Calculated results with some random noise added

| formula | case | functional | remark | association energy for Fermi energy at the valence band edge (isolated defects minus complex) [eV] |
|---|---|---|---|---|
| 4H-silicon carbide | N–O complex (N_i–O_i) | approximate HSE06 | N_i–O_i can rearrange into a lower defect; N_i can rearrange into a lower defect | 2.45 |